Formula & Symmetry & System & Method & Remark & Result \\
\hline
InAlSb2 & I-42d & interstitial Al, in the growth that favours it most & ML-r2SCAN+rVV10 with HSE06 band edges & further charges may be stable & formation energy with Fermi level in mid gap 2.43 eV \\
Ta2BiO6F & Fdd2 & - & ML-r2SCAN & - & formation energy -2.74 eV/atom \\
rhombohedral Ti$_{6}$HgB$_{8}$C & R3m & - & ML-r2SCAN, from the Fermi surface & - & mean plasma frequency 3.15 eV \\
tetragonal Co$_{3}$As (1 0 1) & I-4 & - & ML-r2SCAN & - & surface energy 1.34 J/m2 \\
orthorhombic AlBiAs$_{2}$ (1 2 0) & Pna2$_{1}$ & - & ML-r2SCAN+rVV10 & - & surface energy 0.50 J/m2 \\
crystalline V$_{3}$TiN$_{4}$/HfO$_{2}$ interface & - & - & ML-r2SCAN & a learned potential made the glass & unrelaxed work of separation 1.67 J/m² \\
NbS$_{2}$ contact to 1L-SnSe$_{2}$ & - & - & ML-r2SCAN+rVV10 with HSE06 band edges & this method failed a lab check & electron barrier 0.98 eV \\
monoclinic Gd$_{3}$AlSb$_{2}$O$_{11}$ (0 1 0) & Pc & - & ML-r2SCAN & - & surface energy 1.43 J/m2 \\
monoclinic NiAu$_{2}$F$_{8}$ & P2$_{1}$/c & vacancy on the fluorine sublattice & ML-HSE06 & further charges may be stable & transition level above valence band (+1/0) 1.13 eV \\
lead in silver at 550 K & - & - & ML-r2SCAN & - & free energy of segregation to grain boundaries -0.31 eV \\
Cs4Ga4Cu2Te9 & Cm & (20-3) surface & ML-r2SCAN+rVV10 & - & ionization potential 4.06 eV \\
amorphous Al66Mg12Zr11Ta11 oxide & - & - & ML-r2SCAN & a learned potential made the glass & static dielectric constant 11.6 \\
Si–Ta–Ti–O glass (23.76 at.% Si, 7.38 at.% Ta, 0.96 at.% Ti and 67.9 at.% O) & - & - & ML-r2SCAN & a learned potential made the glass & estimated gap with tail states 4.10 eV \\
hexagonal Al$_{5}$InPC$_{3}$N (11-28) & P6$_{3}$mc & - & ML-r2SCAN & - & ionization potential 4.62 eV \\
RhTe$_{2}$/AlGaN$_{2}$(000-1) interface & - & - & ML-r2SCAN & - & interface energy 1.98 J/m² \\
Fe(100) contact to 1L-WSSe (Se side down) & - & - & ML-r2SCAN+rVV10 with HSE06 band edges & this method failed a lab check & electron barrier 0.63 eV \\